At the ML-HSE06 hybrid DFT level, MgSrLaSbO6 (P-1, No. 2) shows an electronic permittivity of 3.69.

At the ML-r2SCAN meta-GGA level, Li2Al2Si12Ge (Pm, No. 6) shows an electronic permittivity by r2SCAN of 11.6.

According to ML-HSE06, on the structure from r2SCAN, K2Hf2O5 (C2/m, No. 12) has an electronic permittivity in HSE06 of 3.01.

According to ML-r2SCAN meta-GGA, Al2Se2O (Cc, No. 9) has an electronic permittivity by r2SCAN of 4.47.

According to ML-r2SCAN meta-GGA, NaSr2SbRhO8 (P3, No. 143) has an electronic permittivity of 5.44.

At the ML-HSE06 hybrid DFT level, CaAg2SiS4 (I-42m, No. 121) shows an electronic permittivity of 5.16.

At the ML-r2SCAN and r2SCAN+rVV10 level, RbAlH4P4O14 (P-1, No. 2) shows an electronic permittivity of 2.39.

At the ML-HSE06 hybrid DFT level, Ni(OH)Cl (P6_3mc, No. 186) shows an electronic permittivity of 3.43.

According to ML-r2SCAN meta-GGA, SmBiSe3 (P3m1) has an electronic permittivity by r2SCAN of 9.6.

At the ML-r2SCAN meta-GGA level, ScRhO3 (Ibca, No. 73) shows an electronic permittivity of 6.95.

At the ML-r2SCAN meta-GGA level, CeAgNSe (P4/nmm, No. 129) shows an electronic permittivity by r2SCAN of 13.5.

According to ML-r2SCAN and r2SCAN+rVV10, HgCdSe2 (Pbcn) has an electronic permittivity of 7.10.